* KUS3 in Cmcm, #63, As replacing S: ML-HSE06 (remark: further charges may be stable) transition level above valence band (+1/0) 0.7 eV